Source of all values: a machine-learned model estimating the named method's output, not calculations or measurements. Some random noise has been added.

With ML-predicted r2SCAN, the bulk-to-interface segregation energy for one Nb atom in an interstitial position in the interfacial region of TaMoN/Si(001) (remark: an idealized interface) is -2.4 eV.
Entry for VGe2 on Si(111) with an interstitial Mo atom at the interface (remark: an idealized interface): ML-predicted r2SCAN interface segregation energy (lowest-energy interface site minus semiconductor bulk site) = -2.6 eV.
If ML-predicted r2SCAN is used for a single Be atom replacing Si at the buried interface of HfH2-covered Si(111) (remark: an idealized interface), the resulting energy of segregation (dopant at the optimal interface site minus dopant in the semiconductor) is -1.65 eV.
Density functional theory with ML-predicted r2SCAN puts the interfacial dopant segregation energy for the Be-on-Si substitution at the boundary between Si(001) and a film of ScCu (remark: an idealized interface) at -2.2 eV.
